Estimated by a model fitted to DFT

## monoclinic HfO2 (P21/c), Ag on Hf's site next to Na on Hf's site
ML-hybrid DFT (HSE06) results
binding energy Eb (energy cost of separating the pair) for neutral pair from neutral constituents: 1.07 eV

## 4H-SiC (P63mc, no. 186), Cl–Cl defect pair (ClC–ClC)
ML-hybrid DFT (HSE06) results
binding energy Eb (energy cost of separating the pair) for neutral pair from neutral constituents: 1.17 eV